Source of all values: a machine-learned model estimating the named method's output, not calculations or measurements. Some random noise has been added.

Here the segregation energy (negative when the best interface site is more stable than a site inside the semiconductor) for a single H interstitial at the boundary between Si(110) and a film of In (remark: an idealized interface) is given by ML-r2SCAN as -1.5 eV.
In ML-r2SCAN, the relaxed work of separation associated with ZrO2-ended cubic perovskite-type BaZrO3(001) coated with TiAl(101), with an amount of C equivalent to 0.58 ML at the boundary (remark: not checked against measurements) is 0.97 J/m².
Here the neutral-state binding energy for Pd occupying one W site immediately neighbouring Cl substituting for Se in monolayer WSe2 is given by ML-HSE06 as about 2.4 eV.
For reference, the ML-HSE06 defect binding energy (pair and separate parts all uncharged, positive means bound) for an extra Mo atom between lattice sites and the vanadium-on-Cd substitution on neighbouring sites in zinc-blende CdTe is 2.73 eV.
The short answer is that the ML-r2SCAN film-substrate work of separation (including relaxation, with the impurity remaining on the surface where it is more stable) for a layer of Zn(0001) on a substrate of Ti-ended 211 MAX-type Ti2AlC(0001) with 7.1e14 atoms/cm² of O sandwiched between them (remark: not checked against measurements) is 0.7 J/m².
Note on Pt at an interstitial site at an interface site in the GdSi/Si(110) stack (remark: an idealized interface): segregation energy (negative when the best interface site is more stable than a site inside the semiconductor) with ML-r2SCAN is about -3.8 eV.
Our ML-r2SCAN+rVV10 estimate of the relaxed work of separation (cost per unit area of detaching the film, with the impurity on the more favourable face) for ZrO2(-111) (baddeleyite structure) covered first with S at a coverage of 1/4 ML and then with Ir(111) (remark: this method failed a lab check: a work of adhesion's change between two substrates) is 0.6 J/m2.
Q: What is the ML-HSE06 complex binding energy (sum of the two neutral formation energies minus that of the neutral pair) for SiGe, ordered as zinc blende (the real alloy is random) containing Nb on the Ge sublattice and an interstitial Pt atom as nearest neighbours? A: about 2.4 eV.
In ML-HSE06, the pair binding energy (energy of the isolated neutral defects minus that of the neutral pair) associated with a vacant Sr site with Au on the Sr sublattice as its nearest neighbour in SrTiO3 is -0.2 eV.
Estimated interfacial work of separation (both surfaces relaxed, impurity retained by the one that binds it more strongly) for a film of Cu(111) on YB6(111) (calcium hexaboride structure) with a sheet density of 8.1e14 B atoms per cm² at the interface (remark: not checked against measurements) (ML-r2SCAN): 2.0 J/m2.
With ML-r2SCAN, the segregation energy (negative when the best interface site is more stable than a site inside the semiconductor) for the P_Si substitutional defect at the Hf2Cu/Si(001) interface (remark: an idealized interface) is -0.8 eV.
Method: ML-HSE06; property: binding energy; structure: La2O3 (P-3m1) with one C atom in place of a host O atom sitting right next to the Co_i defect (remark: all defects neutral); value: 4.7 eV.
For amorphous Ta0.7La0.3O2.2 on Si(001) with the S interstitial at the interface (remark: an idealized interface; a learned potential made the glass), ML-r2SCAN gives the segregation energy (final minus initial energy as the dopant leaves the semiconductor interior for the best interface site) as -1.8 eV.
Modelling the Cu(111)/MoO2(010) (tugarinovite structure) boundary decorated with 6.2 C atoms per square nanometre (remark: not checked against measurements) with ML-r2SCAN, one finds that the relaxed adhesion energy (work per area to split the interface, minimized over which surface keeps the impurity) is about 0.96 J/m².
The table lists the ML-HSE06 neutral binding energy (referenced to the two isolated neutral defects, positive if pairing is favoured) for the Pt_i defect adjacent to the Br_S substitutional defect in zinc-blende ZnS as 0.90 eV.
For interstitial Fe at the interface of Si(001) with an overlayer of TaAl3 (remark: an idealized interface), the dopant segregation energy (best interface site relative to the semiconductor interior, negative if the interface is preferred) at the ML-r2SCAN level of theory is about -2.1 eV.
Q: What is the ML-HSE06 defect-pair binding energy (all species neutral, positive for attraction) for an empty Ge lattice site next to substitutional Nb on the Si site in SiGe (F-43m)? A: 2.79 eV.
